Surrogate-model predictions for materials that may not exist (not calculations).

- amorphous aluminum calcium oxide (Ca/(Al+Ca) = 0.42): ML-r2SCAN+rVV10 (remark: a learned potential made the glass) energy of formation -3.28 eV/atom
- amorphous Se-Sb-Ta (28 at.% Sb and 25 at.% Ta, balance Se): ML-r2SCAN+rVV10 (remark: a learned potential made the glass) energy of formation -0.45 eV/atom